Machine-learning estimates, not calculations

Ir₃Si(110)/WSi₂(110) junction
functional: ML-predicted r2SCAN+rVV10
W_sep: 5.34 J/m²

YP(100)/Mo(100) junction
functional: ML-predicted r2SCAN+rVV10
W_sep: 2.71 J/m²

TaAs(001)/V₃Sb(111) junction
functional: ML-predicted r2SCAN+rVV10
W_sep: 3.76 J/m²

PrB₆(111)/WSe₂(0001) junction
functional: ML-predicted r2SCAN+rVV10
remark: this method failed a lab check: work of separation
W_sep: 0.42 J/m²

TmAu(110)/TaO₂(110) junction
functional: ML-predicted r2SCAN+rVV10
W_sep: 2.26 J/m²

Cu(100)/Rb₂S(110) junction
functional: ML-predicted r2SCAN+rVV10
remark: this method failed a lab check: work of separation
W_sep: 0.82 J/m²

R-3m Bi2Te2Se(0001) on P63/mmc BaNiO3(10-10)
functional: ML-predicted r2SCAN+rVV10
W_sep: 0.3 J/m²

cubic La(111)/ScSi(001) junction
functional: ML-predicted r2SCAN+rVV10
W_sep: 2.06 J/m²

P-62m TaN(11-20) on I-4 Ni3P(100)
functional: ML-predicted r2SCAN+rVV10
W_sep: 2.35 J/m²

Bi(0001) bonded to C-ended antiperovskite-type Ti₃AlC(111)
functional: ML-predicted r2SCAN+rVV10
remark: this method has passed no lab check, and failed one on pairs that react
W_sep: 1.11 J/m²

HfIr₃(110)/trigonal Si₃N₄(101̄0) junction
functional: ML-predicted r2SCAN+rVV10
remark: this method failed a lab check: work of separation
W_sep: 3.44 J/m²

Sr(111) on BaO(110) (rock salt structure)
functional: ML-predicted r2SCAN+rVV10
remark: this method failed a lab check: a work of adhesion's change between two substrates
W_sep: 0.88 J/m²